Surrogate-model predictions

surrogate r²SCAN+rVV10 predicts that P-3m1 Zr5Te6(10-10) on I41md TaAs(101) has an interface separation energy of 1.66 J m-2.
surrogate r²SCAN+rVV10 predicts that a film of tetragonal NbPd3(112) on orthorhombic PtGe(001) has an interface separation energy of 2.94 J m-2.
surrogate r²SCAN+rVV10 predicts that a film of cubic BaS(100) on rhombohedral Ba2PCl(10-14) has an interface separation energy of 0.91 J m-2.
surrogate r²SCAN+rVV10 gives I4/mmm TiAl3(112) on Cm AlGa3N4(010) [wurtzite (11-20)] (remark: this method failed a lab check: work of separation) an interface separation energy of 2.61 J m-2.
surrogate r²SCAN+rVV10 predicts that I4/mcm Mo5Si3(101) on I4/mcm W5Si3(101) has an interface separation energy of 6.06 J m-2.
surrogate r²SCAN+rVV10 predicts that Fd-3m HfMo2(100) on P4/mmm BaNb4O6(100) has an interface separation energy of 3.46 J m-2.
surrogate r²SCAN+rVV10 predicts that a film of cubic PbS(100) on tetragonal Na4OI2(001) has an interface separation energy of 0.24 J m-2.
surrogate r²SCAN+rVV10 predicts that Cmcm BaPd(010) on F-43m HfPdSn(100) (remark: this method failed a lab check: work of separation) has an interface separation energy of 1.59 J m-2.
surrogate r²SCAN+rVV10 predicts that Fm-3m Pd(110) on P63/mmc Al5C3N(0001) (remark: this method failed a lab check: work of separation) has an interface separation energy of 2.69 J m-2.
surrogate r²SCAN+rVV10 gives a film of tetragonal TaO2(100) on monoclinic Ba2ZnO3(001) (remark: this method failed a lab check: work of separation) an interface separation energy of 1.81 J m-2.
surrogate r²SCAN+rVV10 gives Fm-3m Th(110) on Imma BaPbO3(121) (remark: this method failed a lab check: work of separation) an interface separation energy of 5.95 J m-2.
surrogate r²SCAN+rVV10 predicts that a Ti(0001) coating on TiO2(101) (rutile type) (remark: this method failed a lab check: a work of adhesion's change between two substrates) has a work of interfacial separation per unit area of 3.54 J m-2.
surrogate r²SCAN+rVV10 predicts that a film of orthorhombic ZrGe(110) on orthorhombic PtO2(100) (remark: this method failed a lab check: work of separation) has an interface separation energy of 4.79 J m-2.
surrogate r²SCAN+rVV10 gives a film of cubic Nb3Sn(100) on tetragonal Th2N2Te(101) (remark: this method failed a lab check: work of separation) an interface separation energy of 1.59 J m-2.
surrogate r²SCAN+rVV10 predicts that a film of hexagonal WN(10-10) on tetragonal Y2BiO2(101) has an interface separation energy of 1.31 J m-2.
surrogate r²SCAN+rVV10 gives a film of cubic RbGeI3(100) on cubic MgO(100) an interface separation energy of 0.24 J m-2.